| compound | space group | system | method | remark | result |
|---|---|---|---|---|---|
| BCa2ClO3 | P2_1/c | evaluated at temperature T = 300 K | ML-r2SCAN meta-GGA | - | isotopically pure lattice thermal conductivity 3.09 W/(m K) |
| TiAl(110) on top of RbCl(100) | - | - | ML-r2SCAN+rVV10 with HSE06 band edges | this method failed a lab check | electron barrier 1.32 eV |
| amorphous Ge37Al35Zn28 oxide | - | - | ML-r2SCAN+rVV10 | a learned potential made the glass | formation energy -2.21 eV/atom |
| a-Si0.69B0.31O1.296N0.366 | - | - | ML-r2SCAN meta-GGA | a learned potential made the glass | static dielectric constant 4.34 |
| Cu(001) on a BaF2(111) substrate | - | - | ML-r2SCAN+rVV10 | this method failed a lab check | work of separation 0.51 J/m² |
| amorphous Ni46Fe24B30 alloy | - | - | ML-r2SCAN meta-GGA | a learned potential made the glass; the modulus is about 15% above a fully relaxed glass's | Young's modulus 166 GPa |
| Mg2ZrS4 (magnesium zirconium sulfide) | Cmmm | (201) surface plane | ML-r2SCAN meta-GGA | - | surface energy 0.46 J/m2 |
| SrSi on InGaAs2(001) | - | - | ML-r2SCAN meta-GGA | - | interface energy -0.75 J/m² |
| Ni5Pd3 | Cmmm | (221) surface | ML-RPBE | - | adsorption energy of H by RPBE -0.38 eV |
| Cl5Cs2FHf | I4mm | - | ML-r2SCAN and r2SCAN+rVV10 | - | static dielectric constant 5.86 |
| Er2MgCu2 | P4/mbm | - | ML-r2SCAN meta-GGA | - | formation energy -0.24 eV/atom |
| amorphous 58.7Al2O3·41.3ZrO2 | - | - | ML-r2SCAN+rVV10 | a learned potential made the glass | formation energy -3.35 eV/atom |
| Ti11Ir4Rh9 intermetallic | Cmmm | - | ML-r2SCAN meta-GGA | - | predicted band gap 0.00 eV |
| Ta3GeTe12Pd3 | Cm | - | ML-r2SCAN+rVV10 | - | plasma frequency 1.63 eV |
| amorphous 83SiO2·9.4B2O3·7.6P2O5 | - | - | ML-r2SCAN+rVV10 | a learned potential made the glass | density 2.20 g/cm³ |
| MoWO6 (molybdenum tungsten oxide) | P2_1/c | - | ML-r2SCAN+U | - | electronic permittivity 6.03 |